Learned estimates of DFT results.

When In0.5625Al0.0625Ga0.375As/In0.75Al0.25As0.125P0.875 on GaAs(110) is calculated with ML-HSE06+SOC (remark: this method failed a lab check), the CBO (In0.75Al0.25As0.125P0.875 − In0.5625Al0.0625Ga0.375As) is 0.43 eV.

When GaN with a BScO3 overlayer is calculated with ML-r²SCAN with hybrid band edges (remark: a learned potential made the glass; this method failed a lab check), the electron tunneling barrier is 2.92 eV.